Properties predicted by machine learning for materials that may not exist:

1. Cd₂Be₆Te₃Se₅ [P1, no. 1]: ML-r2SCAN+rVV10 net spin moment 0.00 μB per atom
2. LiAu3Ga3 [R-3]: ML-r²SCAN net spin moment 0.00 μB per atom
3. Ba₈NiPd₂ [C2/m, no. 12]: ML-r2SCAN+rVV10 net spin moment 0.04 μB per atom
4. Nb12Sn3P5N10 [Cm]: ML-r²SCAN net spin moment 0.00 μB per atom
5. KTlCdCl₆ [P312, no. 149]: ML-r2SCAN+U+rVV10 net spin moment 0.00 μB per atom
6. ScInCO₅ [P-1, no. 2]: ML-r2SCAN+rVV10 net spin moment 0.00 μB per atom
7. MgNi₃In₄O₁₀ [P1, no. 1]: ML-r2SCAN+U net spin moment 0.00 μB per atom
8. Ba₂MnRh₄Si₃ [P-4m2, no. 115]: ML-r²SCAN net spin moment 0.00 μB per atom
9. La8SnBi5 [I-4]: ML-r2SCAN+rVV10 net spin moment 0.24 μB per atom
10. MoCoPt [Pnma, no. 62]: ML-r²SCAN net spin moment 0.00 μB per atom
11. TaAsSe [Immm, no. 71]: ML-r2SCAN+rVV10 net spin moment 0.00 μB per atom
12. Hf₃Nb₃B₄C₄ [Cmcm, no. 63]: ML-r²SCAN net spin moment 0.00 μB per atom